Estimates for ideal, clean interfaces

{"formula": "Pm-3m NiAl(110) on Cmcm ZrTe5(010)", "xc": "ML-estimated r²SCAN+rVV10", "ideal work of separation [J/m²]": 0.7}